* monoclinic GeN<sub>4</sub>Sr<sub>4</sub> (space group C2/c, #15), neutral N vacancy defect, in the nitrogen-rich limit: ML-r2SCAN E<sub>form</sub> 1.7 eV
* β-Al<sub>1.25</sub>In<sub>0.25</sub>Ga<sub>0.5</sub>O<sub>3</sub>/β-Al<sub>1.5</sub>Ga<sub>0.5</sub>O<sub>3</sub> heterojunction, (010) orientation, at the in-plane lattice constant of β-Al<sub>0.25</sub>In<sub>0.25</sub>Ga<sub>1.5</sub>O<sub>3</sub>: an ML model of a dielectric-dependent hybrid+SOC (remark: this method failed a lab check) ΔE<sub>c</sub> (β-Al<sub>1.5</sub>Ga<sub>0.5</sub>O<sub>3</sub> relative to β-Al<sub>1.25</sub>In<sub>0.25</sub>Ga<sub>0.5</sub>O<sub>3</sub>) 0.7 eV
* crystalline HfZr/a-Al<sub>2</sub>O<sub>3</sub> stack: ML-r2SCAN (remark: a learned potential made the glass) rigid work of separation 4.0 J/m2
* tetragonal technetium aluminum germanide (TcAlGe) (space group I4/mmm, #139): ML-r2SCAN shear modulus 110 GPa
* CuZn(110) bonded to baddeleyite-type ZrO<sub>2</sub>(−111): ML-r²SCAN+rVV10 with HSE06 band edges electron barrier height 1.5 eV
* cubic ordered Zn<sub>0.25</sub>Cd<sub>0.75</sub>S (space group P-43m, #215), Cd diffusion via vacancies, ion charge: 2, path: the easiest: ML-r²SCAN+rVV10 on a learned potential's paths activation energy for migration 1.0 eV
* tetragonal ordered Zn<sub>0.2</sub>Mg<sub>0.8</sub>Se (space group I-4, #82): ML-r²SCAN, without spin-orbit coupling, over all directions electron effective mass 0.21 m0
* monoclinic strontium cadmium uranium oxide (Sr<sub>2</sub>CdUO<sub>6</sub>) (space group P2<sub>1</sub>/c, #14): ML-r2SCAN (remark: without LO-TO splitting) ω<sub>max</sub>(Γ) 720 cm^-1
* orthorhombic SrMg<sub>2</sub>Pt intermetallic (space group Cmcm, #63), (010) slab: ML-r2SCAN E<sub>surf</sub> 0.6 J/m2
* PdGa on GaN(000-1): ML-r2SCAN interfacial energy per unit area (γ<sub>int</sub>) 1.6 J/m2
* UMg2Na3Te6 (space group C2/m): ML-r²SCAN+rVV10 predicted bandgap energy 0.9 eV
* a-Ta<sub>0.68</sub>Zr<sub>0.32</sub>O<sub>x</sub>: ML-r²SCAN+rVV10 (remark: a learned potential made the glass) ΔE<sub>f</sub> -3.2 eV/atom
* Se in the Ni matrix (T = 800 K): ML-r2SCAN ΔG<sub>seg</sub> (bulk → GB) -0.9 eV
* monoclinic Ca<sub>6</sub>H<sub>10</sub>O<sub>12</sub>S<sub>2</sub>Tl<sub>2</sub> (space group P2<sub>1</sub>/m, #11): ML-r²SCAN+rVV10 hole eff. mass 2.8 m0
* NaBr(100) on LaOS(110): ML-r²SCAN+rVV10 with HSE06 band edges ΔE<sub>v</sub> (NaBr relative to LaOS) -2.8 eV
* Pb(111) bonded to diamond-type C(110): ML-r²SCAN+rVV10 with HSE06 band edges electron barrier height 4.1 eV
* BaZr<sub>0.5</sub>Ti<sub>0.5</sub>O<sub>3</sub>/Ba<sub>0.5</sub>Pb<sub>0.5</sub>SnO<sub>3</sub> heterojunction, (001) orientation, at the in-plane lattice constant of BaSn<sub>0.5</sub>Ti<sub>0.5</sub>O<sub>3</sub>: an ML model of a dielectric-dependent hybrid+SOC (remark: this method failed a lab check) ΔE<sub>v</sub> (BaZr<sub>0.5</sub>Ti<sub>0.5</sub>O<sub>3</sub> relative to Ba<sub>0.5</sub>Pb<sub>0.5</sub>SnO<sub>3</sub>) 0.0 eV
* Ga<sub>2</sub>AsP(100) [zincblende (110)] on CaBr<sub>2</sub>(010): ML-r²SCAN+rVV10 with HSE06 band edges ΔE<sub>v</sub> (Ga<sub>2</sub>AsP relative to CaBr<sub>2</sub>) 2.4 eV
* tetragonal AtGdO(210) (space group P4/nmm, #129): ML-r2SCAN valence band maximum below the vacuum level 5.3 eV
* orthorhombic AsKO<sub>5</sub>V (space group Pna2<sub>1</sub>, #33): ML-r²SCAN+U hole eff. mass 11 m0
* hexagonal tantalum oxide (Ta<sub>3</sub>O<sub>4</sub>) (space group P6<sub>3</sub>/m, #176): ML-r2SCAN formation energy -2.4 eV/atom
* MoS2 (space group P63/mmc), Ho on Mo's site, in the growth that favours it most: ML-r²SCAN+rVV10 with HSE06 band edges (remark: further charges may be stable) defect formation energy with E<sub>F</sub> halfway between the VBM and CBM 3.6 eV
* amorphous As73Al27 oxynitride with 13% N: ML-HSE06 (remark: a learned potential made the glass) predicted gap with tail states 3.9 eV
* amorphous AlDyO3 on Si: ML-r²SCAN with hybrid band edges (remark: a learned potential made the glass; this method failed a lab check; 4f levels left out) ΔE<sub>c</sub> (AlDyO<sub>3</sub> relative to Si) 1.7 eV
* triclinic As<sub>3</sub>InO<sub>6</sub> (space group P-1, #2): ML-PBEsol+U static dielectric constant 8
* triclinic Br<sub>2</sub>CuH<sub>24</sub>N<sub>4</sub>O<sub>2</sub>Si<sub>30</sub> (space group P-1, #2): ML-r²SCAN+rVV10 electron effective mass 4 m0
* orthorhombic Ag<sub>2</sub>GeS<sub>3</sub> (space group Pnnm, #58), neutral Ge vacancy defect, in the germanium-rich limit: ML-r²SCAN+rVV10 E<sub>form</sub> 2.5 eV
* cubic CdIn<sub>2</sub>S<sub>4</sub> (cadmium thioindate) (space group Fd-3m, #227), Fe atom occupying a Cd lattice site, in the growth limit that most favours this defect: ML-r²SCAN with HSE06 band edges (remark: further charges may be stable) defect formation energy with E<sub>F</sub> halfway between the VBM and CBM 0.0 eV
* a-GaMgO<sub>x</sub> (Ga:Mg = 93:7): ML-r²SCAN+rVV10 (remark: a learned potential made the glass) elastic modulus (E) 117 GPa
* Na6Al5Sb3Te2S13 (space group P-1), Al vacancy, in the growth that favours it most: ML-r²SCAN with HSE06 band edges (remark: further charges may be stable) defect formation energy with E<sub>F</sub> halfway between the VBM and CBM 1.8 eV
* CuGe2Te3Pb2S8 (space group C2/m), Sb on Ge's site: ML-r²SCAN with HSE06 band edges (remark: further charges may be stable) ε(+/0) − E<sub>v</sub> 0.8 eV
* MoPt2Si3 on Si(001), with segregated Pt: ML-r²SCAN with HSE06 band edges (remark: this method failed a lab check) electron barrier height 0.7 eV